Estimates, from a fitted model

Columns: ML-estimated melting point [kelvin]; ML-estimated bulk modulus B [gigapascals]; ML-estimated hardness [GPa]
Cr2S9Si3: 1210 31 3.07
AsBiSe: 818 52 1.15
Br6PtS2: 461 12 0.90
cubic Ba3MoO6 (No. 225): 1946 90 4.91
Br6NaNb: 628 12 0.84
Mo0.2Hf0.8O2: 2255 200 11.1
ErI5SSn2: 766 20 0.75
cubic I6ORb2 (No. 225): 597 13 0.76
Cu5O3: 1462 110 2.27
As5SY6: 2731 80 5.9
sodium hexafluorogallate: 1162 48 2.57
BrCl: 219 7.5 0.459
Eu3Cd2Ga6As4O24: 1553 110 6.4
Br4HgIr: 619 17 0.83
CaHg3: 873 44 1.22
Al2F8Mg: 1207 90 5.4
europium(III) bromide: 879 24 0.89
RhSi2: 1582 180 9.0
Ba6Al2Cd3Sb8: 1364 36 2.41
CuGd2O5Sr: 2186 130 7.6
Ru8Sn9Tb26: 1470 69 4.07
Y2NBr3: 1252 30 2.60
Be4AlBi4Pd2Pt: 1091 90 4.20
HoZn3Ir3Ru2: 1722 190 5.6
CuO4Se: 854 54 3.71
Ni3O4: 1615 170 8.6
BaNiSb: 1335 54 3.00
rhombohedral F6NiPd (No. 148): 911 42 4.37
Hg4S3Si: 788 33 0.90
Ba0.93Sr0.07F2: 1531 58 1.34
Br6PtRb4: 786 14 0.59
HNiC2: 931 100 7.2